Predictions of a model fitted to DFT for real and hypothetical materials (not calculations).

Q: What does ML-DFT (r2SCAN) give for Ce14TiInS23 (Pm)?
A: The estimated band gap is 0.11 eV.

Task: estimate the ML model of a dielectric-dependent hybrid+SOC result for a NaNbO3/NaSb0.5Ta0.5O3 heterostructure on a (001) BiYO3 substrate (remark: this method failed a lab check).
Answer: hole barrier from the first layer into the second 0.60 eV